{"compound": "hexagonal Zr₃Pt₃Al₂ intermetallic", "space_group": "P6₃/mcm", "method": "ML-r²SCAN", "absorptive part ε2 of the complex permittivity for 633 nm light": 24.5}